Estimated by a model fitted to DFT

compound & symmetry & case & functional & result \\
\hline
HfO2 & Pca21 & single In atom replacing Hf with substitutional La on the Hf site as its nearest neighbour & ML-estimated HSE06 & stabilization energy of the pair in In_Hf(+1) + La_Hf(+1) → In_Hf–La_Hf(+2) 0.75 eV \\
wurtzite GaN & P63mc & Si-on-N substitution and Ca at a site normally held by Ga side by side & ML-HSE06 & association energy for Ca_Ga(-1) + Si_N(-1) → Ca_Ga–Si_N(-2) -0.91 eV \\
4H-SiC & - & extra Fe atom between lattice sites and substitutional Ge on the Si site on neighbouring sites & surrogate HSE06 & complex binding energy with E_F at the valence band's top -0.07 eV \\